# Values estimated by a neural network for possibly hypothetical materials (not first-principles results)

When glassy Hf/La-doped ZrO₂ (13 cation % Hf and 10 cation % La) is calculated with ML-DFT (r2SCAN) (remark: a learned potential made the glass), the static relative permittivity is 23.7. We ran ML-DFT (r2SCAN) on amorphous B74La19Al7 oxide (remark: a learned potential made the glass) and found that its static relative permittivity is 8.1. When glassy Si-doped Nb₂O₅ (20 cation % Si) is calculated with ML-DFT (r2SCAN) (remark: a learned potential made the glass), the static relative permittivity is 17.2. We ran ML-DFT (r2SCAN) on amorphous P62La25Al13 oxynitride with 22% N (remark: a learned potential made the glass) and found that its static relative permittivity is 10.1. When glassy Hf₂₅.₄Si₉.₄O₅₆.₈N₈.₅ is calculated with ML-DFT (r2SCAN) (remark: a learned potential made the glass), the static relative permittivity is 15.2. We ran ML-DFT (r2SCAN) on glassy SiB₁.₁₅C₂.₈₅ (ρ = 2.609 g/cm³) (remark: a learned potential made the glass) and found that its static relative permittivity is 13.5. When glassy Hf-doped CaO (18 cation % Hf) is calculated with ML-DFT (r2SCAN) (remark: a learned potential made the glass), the static relative permittivity is 14.7. When amorphous S69W31 oxynitride with 75% N is calculated with ML-DFT (r2SCAN) (remark: a learned potential made the glass), the static relative permittivity is 11.2. We ran ML-DFT (r2SCAN) on amorphous Si39Zn35Sn26 oxide (remark: a learned potential made the glass) and found that its static relative permittivity is 9.3. We ran ML-DFT (r2SCAN) on amorphous Ta66Hf34 oxide (remark: a learned potential made the glass) and found that its static relative permittivity is 18.3. When amorphous Si62H38 at 1.797 g/cm³ is calculated with ML-DFT (r2SCAN) (remark: a learned potential made the glass), the static relative permittivity is 9.5. We ran ML-DFT (r2SCAN) on glassy Ti-In-B-O (cation ratio Ti:In:B = 60:20:20) (remark: a learned potential made the glass) and found that its static relative permittivity is 20.7. When amorphous Y50Si31Ti11W8 oxide is calculated with ML-DFT (r2SCAN) (remark: a learned potential made the glass), the static relative permittivity is 13.6. When amorphous Ca67Zr28S5 oxide is calculated with ML-DFT (r2SCAN) (remark: a learned potential made the glass), the static relative permittivity is 15.9. We ran ML-DFT (r2SCAN) on glassy gallium-indium-antimony-tellurium (39 at.% Ga, 7 at.% In, 27 at.% Sb and 27 at.% Te) (remark: a learned potential made the glass) and found that its static relative permittivity is 24.0. When amorphous Bi43Te57 is calculated with ML-DFT (r2SCAN) (remark: a learned potential made the glass), the static relative permittivity is 35.9.